Estimates for ideal, clean interfaces

At the ML-r²SCAN+rVV10 level, BaZnF4(010) (Cmc21)/Ga2AsP(001) (P-4m2) [zincblende (100)] shows a work of interfacial separation of 0.46 J/m².